Machine-learning estimates, not calculations

wurtzite GaN, nearest-neighbor pair of Li in place of one Ga atom and Hf in place of one Ga atom by surrogate HSE06 → binding energy of the +1 complex 0.29 eV
wurtzite ZnO, nearest-neighbour configuration of Fe at a site normally held by Zn and the N_O substitutional defect by estimated HSE06 → binding energy for E_F pinned at the conduction band's bottom 0.39 eV
monoclinic ZrO2, Mg_Zr-Mn_i pair by ML-estimated HSE06 → binding energy (positive if they attract) (Mg_Zr(-2) + Mn_i(0) → Mg_Zr–Mn_i(-2)) 0.52 eV
rutile SnO2, vacancy of O next to interstitial Mn by estimated HSE06 → energy released by the reaction v_O(0) + Mn_i(0) → v_O–Mn_i(0) 0.96 eV